Values estimated by a neural network for materials that may not exist

With ML-r2SCAN+rVV10, we obtain for SnWO₄(010) with an In(001) overlayer (remark: this method failed a lab check) a work of separation of 0.40 J/m². Calculations on a dilute P solute in Mn (space group I4/mmm) with ML-r2SCAN yield a heat of solution from its element of -0.84 eV.